README: all listed values are machine-learned estimates of what the stated method would give and should not be cited as calculations or measurements. Some random noise has been added.

Note on Ag (111) in contact with TiO2 (110) (rutile structure) across an interface containing S at 1/2 monolayer coverage (remark: this method failed a lab check: a work of adhesion's change between two substrates): work of separation after relaxation with ML-estimated r2SCAN+rVV10 is 0.6 J/m2.
If ML-estimated r2SCAN is used for N at a site normally held by Si at the interface of SiGe (110) with an overlayer of Zr2Si (remark: an idealized interface), the resulting segregation energy (dopant energy at the best interface site minus that inside the semiconductor) is -3.3 eV.
Property: film-substrate work of separation (including relaxation, with the impurity remaining on the surface where it is more stable); system: a layer of Sr (001) on a substrate of BaO-terminated BaZrO3 (001) (cubic perovskite type) with H at 1/2 monolayer coverage sandwiched between them (remark: this method failed a lab check: a work of adhesion's change between two substrates); ML-estimated r2SCAN+rVV10 value: 0.8 J/m2.
We report the ML-estimated HSE06 association energy for neutral pair from neutral constituents (energy released on pairing) for interstitial Al next to interstitial Zn in h-BN (P63/mmc) as 2.97 eV.
For the Ta_i defect attached to a vacancy decorated with one Be on adjacent substitutional sites in diamond cubic Si (Fd-3m), the ML-estimated HSE06 interstitial trapping energy (energy before capture minus energy after, neutral charge states throughout) is about 3.28 eV.
ML-estimated HSE06 predicts the binding energy of the complex (energy released on pairing) for neutral pair from neutral constituents for a Nb_i-Na_i pair in cubic ZnTe to be 0.7 eV.
According to ML-estimated r2SCAN, the segregation energy (energy change on moving the dopant from inside the semiconductor to its most stable interface site) for the N-on-Ge substitution at the interface of Ge (001) with an overlayer of Ni2Si (remark: an idealized interface) equals -1.08 eV.
Estimated segregation energy (energy change on moving the dopant from inside the semiconductor to its most stable interface site) for the C-on-Ge substitution placed at the NiSi2-on-Ge (111) interface (remark: an idealized interface) (ML-estimated r2SCAN): 0.9 eV.
The entry for an interstitial Ti atom placed at the HfO1.22N0.52-on-SiGe (001) interface (remark: an idealized interface; a learned potential made the glass) records the ML-estimated r2SCAN interfacial segregation energy as -2.3 eV.
Method: ML-estimated r2SCAN+rVV10; property: film-substrate work of separation (including relaxation, with the impurity remaining on the surface where it is more stable); structure: TaN-terminated Ta2N (11-21) (ε-Fe2N type) coated with TiAl (101), with 0.81 ML of F at the boundary (remark: this method has passed no lab check, and failed one on pairs that react); value: 1.4 J/m2.
[ML-estimated HSE06] The association energy (neutral defects, energy cost of separating the pair) for a defect pair of a Cu interstitial defect and a Cl atom occupying an O lattice site in beta-Ga2O3 is -0.9 eV.
Density functional theory with ML-estimated r2SCAN puts the work of adhesion (energy per area to part the interface into relaxed surfaces, leaving the impurity where the energy is lower) for TiN (001) bonded to Mo2C (111) (ζ-Fe2N type) with S at 1/3 monolayer coverage in between (remark: not checked against measurements) at 0.8 J/m2.
When a single Ge atom replacing Si at the Si (001) face beneath a layer of V2B3 (remark: an idealized interface) is treated with ML-estimated r2SCAN, the interface segregation energy is 0.2 eV.
In the case of a vacancy with one In on neighbouring lattice sites in diamond cubic Si (#227) after capturing an interstitial Ta atom, the attachment energy (one extra neutral interstitial joining a neutral cluster, positive if bound) from ML-estimated HSE06 is about 2.5 eV.
For the Na_{Ge}-Nb_{i} associate in Ge, we find the ML-estimated HSE06 pair binding energy (positive means attraction) for neutral defects to be 2.9 eV.
Entry for interstitial Fe at the buried interface of NbN-covered Si (001) (remark: an idealized interface): ML-estimated r2SCAN bulk-to-interface segregation energy = -1.46 eV.
